Output of a DFT surrogate

ML-HSE predicts that orthorhombic Na$_{2}$SnO$_{3}$ (Pnma, orthorhombic) has an ε$_{∞}$ of 3.00.

ML-r²SCAN and HSE06 gives triclinic Ca$_{2}$Cu(SeO$_{3}$)$_{3}$ (P$\bar{1}$, triclinic) an ε$_{∞}$ of 3.14.

ML-HSE predicts that monoclinic AgGaTeS (Cc, monoclinic) has an ε$_{∞}$ of 7.37.

ML-r²SCAN+rVV10 and HSE06 predicts that tetragonal RbMnP (P4/nmm, tetragonal) has an ε$_{∞}$ of 6.38.

ML-r²SCAN gives Sr3Ca2CdNi6S12 (P3m1) a r2SCAN-calculated ε$_{inf}$ of 7.43.

ML-r²SCAN gives orthorhombic HgCd$_{2}$F$_{6}$ (Immm, orthorhombic) an ε$_{∞}$ of 2.89.

ML-r²SCANh gives monoclinic NaAlGe$_{2}$O$_{6}$ (C2/c, monoclinic) an ε$_{∞}$ of 2.96.

ML-r²SCAN gives tetragonal CsRbSi$_{4}$P$_{6}$O$_{24}$ (I4$_{1}$/a, tetragonal) an ε$_{∞}$ of 2.42.

ML-HSE predicts that AgAl9P4Se8 (C2) has an ε$_{∞}$ of 6.15.

ML-HSE gives monoclinic Cs$_{2}$NaCrO$_{4}$ (P2$_{1}$, monoclinic) an ε$_{∞}$ of 2.90.

ML-HSE predicts that tetragonal Cd$_{3}$Ga$_{6}$Te$_{4}$S$_{2}$O$_{12}$ (I4/m, tetragonal) has an ε$_{∞}$ of 4.89.

ML-HSE06, on the structure from r²SCAN+rVV10 gives monoclinic AlSCl (C2/m, monoclinic) a high-frequency dielectric constant (HSE06) of 3.30.

ML-HSE predicts that tetragonal Ba$_{2}$NiF$_{6}$ (I4/mmm, tetragonal) has an ε$_{∞}$ of 2.50.

ML-r²SCANh gives orthorhombic Na$_{2}$CaTi$_{6}$Al$_{2}$O$_{17}$ (Pbcn, orthorhombic) an ε$_{∞}$ of 3.88.

ML-r²SCAN and r²SCAN+rVV10 gives tetragonal ZnInAlSe$_{4}$ (I$\bar{4}$, tetragonal) an ε$_{∞}$ of 6.25.

ML-r²SCAN gives Na5Co2S4Br (I4mm) a r2SCAN-calculated ε$_{inf}$ of 4.33.